Machine-learning estimates, not calculations

Nb(110) coating on SiO2(001) (α-cristobalite type) by ML-r²SCAN+rVV10 (remark: this method failed a lab check: a work of adhesion's change between two substrates) → work of separation W_sep 2.9 J/m²
cubic Rb2TeCl6(110)/cubic GeTe(110) interface by ML-r²SCAN+rVV10 → work of separation W_sep 0.3 J/m²
1:2 ordered perovskite Ba3MgNb2O9(0001)/trigonal MgAl2C2(0001) interface by ML-r²SCAN+rVV10 → work of separation W_sep 1.6 J/m²
I4/mmm Pa(110) on R-3m Ti5Al2C3(0001) by ML-r²SCAN+rVV10 → work of separation W_sep 3.5 J/m²
cubic Fe(110)/orthorhombic Ca2SiO4(100) interface by ML-r²SCAN+rVV10 (remark: this method failed a lab check: work of separation) → work of separation W_sep 0.7 J/m²
cubic LaB6(111)/D019 Ti3Al(0001) interface by ML-r²SCAN+rVV10 → work of separation W_sep 4 J/m²
Imm2 Cu2GeTe3(010) on Fm-3m BaF2(111) by ML-r²SCAN+rVV10 (remark: this method failed a lab check: work of separation) → work of separation W_sep 0.3 J/m²
P-6m2 WC(10-10) on P-3m1 TiS2(0001) by ML-r²SCAN+rVV10 (remark: this method failed a lab check: work of separation) → work of separation W_sep 0.6 J/m²
Fd-3m YPt2(100) on P6/mmm NbB2(0001) by ML-r²SCAN+rVV10 → work of separation W_sep 4.4 J/m²
hexagonal Zr5Si3(10-10)/monoclinic Cu2GeSe3(010) interface by ML-r²SCAN+rVV10 (remark: this method failed a lab check: work of separation) → work of separation W_sep 2.8 J/m²
CdI2-type PdTe2(0001)/cubic YPt3(100) interface by ML-r²SCAN+rVV10 → work of separation W_sep 2.3 J/m²
Pnnm PtGe2(110) on P63/mmc Mg(10-10) by ML-r²SCAN+rVV10 → work of separation W_sep 1.6 J/m²
cubic Sc2O3(100)/tetragonal AuI(001) interface by ML-r²SCAN+rVV10 → work of separation W_sep 0.5 J/m²
tetragonal CrO2(101)/cubic Ir(111) interface by ML-r²SCAN+rVV10 → work of separation W_sep 2.1 J/m²
Pm-3n Mo3Ge(111) on R-3m Bi(0001) by ML-r²SCAN+rVV10 → work of separation W_sep 2.2 J/m²
Ca(001) coating on orthorhombic perovskite-structured YAlO3(100) by ML-r²SCAN+rVV10 (remark: this method failed a lab check: a work of adhesion's change between two substrates) → work of separation W_sep 1.2 J/m²